A fitted model's guesses for known or invented materials (not simulated directly):

| Crystal | Symmetry | Theory | G [GPa] |
|---|---|---|---|
| Ga2In2Ce3 | C2/m | ML-r2SCAN | 31.1 |
| ZnTe2 | Pnnm | ML-r2SCAN | 19.6 |
| In2Sr3RaO6Cl2 | P21 | ML-r2SCAN+rVV10 | 37.3 |
| Zr4Sc6CoGe4MoN16 | P4/mmm | ML-r2SCAN | 128 |